Formula & Space group & Functional & Width of hyperbolic range [eV] \\
\hline
Ga2CuGe3Au3 & No. 25 & ML-r2SCAN meta-GGA & 0.000 \\